Estimates from a network trained on simulations for materials that may not exist (not calculations)

With ML-DFT (r2SCAN), we obtain for tetragonal DyIn15GaSn4 (I-42m) a plasma frequency ωp of 4.5 eV.

With ML-r2SCAN+rVV10, we obtain for orthorhombic Y3ThP4 (Cmmm) a plasma frequency ωp of 3.9 eV.

With ML-DFT (r2SCAN), we obtain for tetragonal LaIrSiO (P4/nmm) a plasma frequency ωp of 2.8 eV.

Calculations on orthorhombic La6Al2Cu4Ag8SnGe9 (Pmm2) with ML-DFT (r2SCAN) yield a plasma frequency ωp of 2.7 eV.

With ML-DFT (r2SCAN), we obtain for rhombohedral BaCa2LaIn4 (R-3m) a plasma frequency ωp of 3.9 eV.

With ML-DFT (r2SCAN), we obtain for HfPtGa (Pmc21) a plasma frequency ωp of 2.9 eV.

With ML-DFT (r2SCAN), we obtain for rhombohedral Te6Ni2BMg (R-3) a plasma frequency ωp of 2.2 eV.

Calculations on monoclinic Ta4Cu2Ni15Pd3 (P21) with ML-DFT (r2SCAN) yield a plasma frequency ωp of 2.2 eV.